ML-r2SCAN, against HSE06's band edges gives substitutional molybdenum on the tungsten site in dysprosium copper tungsten oxide (DyCuW2O8) (space group P-1) (remark: 4f levels left out) a defect's deepest level, from the nearer band edge of 0.72 eV.

ML-DFT-r2SCAN predicts that ZrScNb3InSbO12 (space group P-1) has a formation energy with spin-orbit coupling of -2.76 eV/atom.

ML-r2SCAN+rVV10 predicts that NbOIBrH (space group C2) has a hole density of states mass of 3.37 m_e.

ML-r2SCAN+rVV10 gives Ba2SiTe2Se2 (space group P21/m) an estimated least direct gap slope with log volume of 1.92 eV.

ML-DFT-r2SCAN gives magnesium gallium germanide (Mg2Ga3Ge) (space group R-3m) a volume of 18.6 Å³ per atom.

ML-DFT-r2SCAN predicts that Ca8TaNb15Al2Cu (space group C2/m) has a permittivity at 633 nm (ε2) of 18.9.

ML-DFT-r2SCAN gives Sc2GeTi3 (space group P63/mmc) a Debye temperature of 434 K.

ML-DFT-r2SCAN predicts that Ti4SeC2Sb (space group P-6m2) has an interband ε2 (2 eV) of 15.5.